These calculated values have been blurred a little, so none is exact

With approximate HSE06, we obtain for C on As's site next to a vacancy of As in zinc-blende GaAs (remark: v_As can rearrange into a lower defect) a binding energy at E_F = the conduction band's bottom of -0.18 eV.
With approximate HSE06, we obtain for the In_Ga-O_N pair in wurtzite GaN (space group P63mc) a binding energy (positive if they attract) (Fermi level at mid-gap) of 0.18 eV.
With approximate HSE06, we obtain for Lu on Hf's site next to Zr on Hf's site in monoclinic HfO2 a binding energy of the complex formed via Lu_Hf(0) + Zr_Hf(0) → Lu_Hf–Zr_Hf(0) of 0.12 eV.
Calculations on a complex of C replacing a N atom and substitutional O on the N sublattice in bulk hexagonal BN with approximate HSE06 yield a binding energy for E_F pinned at the valence band's top of 0.09 eV.
With approximate HSE06, we obtain for a complex of a Ge atom occupying a Si site and a Na interstitial in diamond cubic Si (space group Fd-3m) a neutral-state association energy of 0.53 eV.
Calculations on the N_O-N_O complex in rutile SnO2 with approximate HSE06 yield a pair binding energy at total charge +3 of 3.49 eV.
With approximate HSE06, we obtain for N on O's site next to interstitial H in litharge-type SnO a binding energy (positive if they attract) (N_O(-1) + H_i(+1) → N_O–H_i(0)) of 0.68 eV.
With approximate HSE06, we obtain for a single C interstitial with C at an interstitial site as its nearest neighbour in diamond a binding energy (positive if they attract) (Fermi level at mid-gap) of 6.72 eV.
Calculations on a complex of F at an O site and F on the O site in θ-Al2O3 with approximate HSE06 yield a binding energy evaluated at the conduction band's bottom of 0.25 eV.
Calculations on a defect pair of a substitutional vanadium impurity at the silicon site and the carbon vacancy in 4H-SiC with approximate HSE06 yield a binding energy Eb for vanadium_Si^0 + V_C^2+ -> (vanadium_Si-V_C)^2+ (energy cost of separating the pair) of 0.45 eV.
With approximate HSE06, we obtain for the B_Si-N_O complex in α-quartz SiO2 (space group P3221) a fixed-charge binding energy for B_Si(0) + N_O(+1) → B_Si–N_O(+1) of 2.94 eV.
With approximate HSE06, we obtain for the 1NN complex of the Li interstitial with Si on the Ge sublattice in germanium an energy released by the reaction Si_Ge(0) + Li_i(+1) → Si_Ge–Li_i(+1) of 0.61 eV.